Estimates from a network trained on simulations for known or invented materials (not calculations):

At the ML-r2SCAN+U level, Fe9Gd4HfLa2NO23 in Cmc21, No. 36 shows a me* of 9.4 mₑ.
At the ML-r²SCAN level, CeLaO2S in P3m1, No. 156 shows a me* of 2.49 mₑ.
According to ML-r2SCAN+U+rVV10, BrCl15FeMg6 in Cm, No. 8 has a me* of 7.2 mₑ.
At the ML-r²SCAN level, Ag2O6SnTe in C2/m, No. 12 shows a me* of 0.29 mₑ.
At the ML-r2SCAN+rVV10 level, C12H9O3BiSe in R3c shows a me* of 3.4 mₑ.
At the ML-r²SCAN level, Be3ZnGe12O28 in P212121 shows a me* of 0.37 mₑ.
According to ML-r²SCAN, N3ScW in P-1, No. 2 has a me* of 1.02 mₑ.
At the ML-r²SCAN level, As3LaZn3 in P63/mmc, No. 194 shows a me* of 0.44 mₑ.
According to ML-r2SCAN+rVV10, MgBr2·6H2O in C2/m, No. 12 has a me* of 0.42 mₑ.
At the ML-r2SCAN+rVV10 level, BaK2SnTe4 in I-42m, No. 121 shows a me* of 0.40 mₑ.
According to ML-r2SCAN+rVV10, As2CsK3Mg in P63/mmc, No. 194 has a me* of 0.209 mₑ.
At the ML-r2SCAN+U level, BiCoO3 (bismuth cobaltate) in Pnma, No. 62 shows a me* of 5.1 mₑ.
At the ML-r2SCAN+rVV10 level, AsCa6NSb2 in P21/c, No. 14 shows a me* of 0.45 mₑ.
According to ML-r2SCAN+rVV10, Cs4Fr2MnSn2Te12Th3 in P-1, No. 2 has a me* of 3.7 mₑ.
At the ML-r2SCAN+U level, BaF4OSe in Pbcm, No. 57 shows a me* of 2.61 mₑ.
At the ML-r2SCAN+rVV10 level, C15H9Cl2NO3 in P-1, No. 2 shows a me* of 7.8 mₑ.
According to ML-r²SCAN, SrGa4O7 in Pmn21 has a me* of 0.37 mₑ.
According to ML-r²SCAN, BaZnPtTe3 in Pmc21 has a me* of 0.39 mₑ.
At the ML-r2SCAN+rVV10 level, ScSb3Te6 in C2/c shows a me* of 0.43 mₑ.
At the ML-r2SCAN+rVV10 level, NaAlSnP2 in R3m shows a me* of 0.37 mₑ.
According to ML-r²SCAN, Mo3O12SSi2 in P21/c, No. 14 has a me* of 6.3 mₑ.
At the ML-r2SCAN+rVV10 level, Ba2Rb3Se6U in C2/m, No. 12 shows a me* of 8.2 mₑ.
At the ML-r2SCAN+rVV10 level, H8C9O3 in P-1, No. 2 shows a me* of 5.3 mₑ.
At the ML-r2SCAN+rVV10 level, C2H8N6NiSe2 in P21/c, No. 14 shows a me* of 6.2 mₑ.
At the ML-HSE06 with spin-orbit coupling where it matters, over all directions level, GaO3Si in P-31m, No. 162 shows a me* of 0.43 mₑ.
According to ML-r2SCAN+rVV10, Ba3Cl15InRb3SnY in P-1, No. 2 has a me* of 2.77 mₑ.
According to ML-r²SCAN, Li4Cd3Ag2Ge3Te3S9 in Pmn21 has a me* of 0.35 mₑ.
According to ML-r2SCAN+rVV10, BeCa6Hg2Se9 in P1, No. 1 has a me* of 0.36 mₑ.
According to ML-r²SCAN, Ba2CaCrO6 in Fm-3m, No. 225 has a me* of 1.34 mₑ.
At the ML-HSE06 with spin-orbit coupling where it matters, over all directions level, Ca4TeS3 in Pmn21 shows a me* of 0.59 mₑ.
According to ML-r²SCAN, SiGe9C7 in P213 has a me* of 0.72 mₑ.
According to ML-r²SCAN, Ba2NiO6Ti in P-3m1, No. 164 has a me* of 4.3 mₑ.